Estimates from a network trained on simulations for known or invented materials:

crystal	space group	method	surface energy per unit area [J m-2]
Ga<sub>2</sub>GeS<sub>4</sub>(20-3) slab	#12	ML-DFT (r2SCAN)	0.13
IrPbSn(331) slab	#216	ML-DFT (r2SCAN)	0.80